Read every value below as a machine-learned estimate of what the stated method would give, not as a calculation or measurement. Some random noise has been added.

Method: ML-predicted HSE06 hybrid DFT; property: binding energy (positive if they attract) (between neutral defects); structure: Zn at an interstitial site next to a Ga-for-Si substitution in zinc blende Si₀.₅Ge₀.₅ (modeled as an ordered alloy); value: 1.85 eV.
According to ML-predicted r²SCAN+rVV10, the work of adhesion (energy per area to part the interface into relaxed surfaces, leaving the impurity where the energy is lower) for TiSi-terminated Ti5Si3 (10-11) coated with Cu (001), with C at 2.5 atoms per nm² at the boundary (remark: this method has passed no lab check, and failed one on pairs that react) equals 2.90 J/m2.
In ML-predicted HSE06 hybrid DFT, the binding energy (positive if they attract) (between neutral defects) associated with the Mg_Ge–As_Ge pair in zinc-blende SiGe (an ordered alloy) is about 1.46 eV.
The ML-predicted HSE06 hybrid DFT value of the total binding energy for a single GeS2V defect in diamond cubic Si (Fd-3m) (remark: all defects neutral) is about 6.30 eV.
Property: binding energy Eb (positive means attraction) for neutral defects; system: the Co interstitial complexed with the B interstitial (Co_i–B_i) in zinc(II) oxide; ML-predicted HSE06 hybrid DFT value: 1.7 eV.
As for substitutional As placed at the Ni3Sb-on-Si (001) interface (remark: an idealized interface), the minimum segregation energy (interface minus semiconductor interior, at the most favourable site) with ML-predicted r2SCAN meta-GGA comes out at -0.2 eV.
Estimated work of adhesion (energy per area to part the interface into relaxed surfaces, leaving the impurity where the energy is lower) for the Ni (001)-on-SrO-terminated SrTiO3 (001) interface carrying an amount of O equivalent to 1/4 ML (remark: not checked against measurements) (ML-predicted r2SCAN meta-GGA): 0.7 J/m2.
In the ML-predicted r²SCAN+rVV10 description of an overlayer of Sn (100) on YF3 (001) with 1 ML of Cl at the buried interface (remark: this method failed a lab check: a work of adhesion's change between two substrates), the relaxed work of separation (cost per unit area of detaching the film, with the impurity on the more favourable face) is 0.51 J/m2.
We report the ML-predicted HSE06 hybrid DFT total binding energy (fully separated minus clustered, neutral charge states throughout) for a vacancy whose nearest neighbours include two Se and two In in germanium as 6.2 eV.
If you need the interfacial segregation energy (energy at the preferred interface site, taking the semiconductor interior as zero) for the W_i defect at the interface of MoNi3 (relaxed from COD 1522820) on Si (110) (remark: an idealized interface), ML-predicted r2SCAN meta-GGA gives about -2.08 eV.
Result for a vacancy of Sb next to Cu on Ga's site in zinc-blende GaSb (F-43m), ML-predicted HSE06 hybrid DFT level, binding energy E_b (positive means attraction) for neutral defects: 0.8 eV.
The entry for V-terminated V2AlC (0001) covered first with 7.0 atoms of Mn per square nanometre and then with Sn (100) (remark: this method has passed no lab check, and failed one on pairs that react) records the ML-predicted r²SCAN+rVV10 interfacial work of separation (both surfaces relaxed, impurity retained by the one that binds it more strongly) as 3.64 J/m2.
Estimated complex binding energy (positive means attraction) for neutral defects for the Si(Al)–Na(Al) complex in B3 AlAs (ML-predicted HSE06 hybrid DFT): about 2.3 eV.
The ML-predicted r2SCAN meta-GGA value of the relaxed adhesion energy (work per area to split the interface, minimized over which surface keeps the impurity) for the interface between Co (0001) and rutile-type TiO2 (100) containing an amount of O equivalent to 1/2 ML (remark: not checked against measurements) is about 0.0 J/m2.
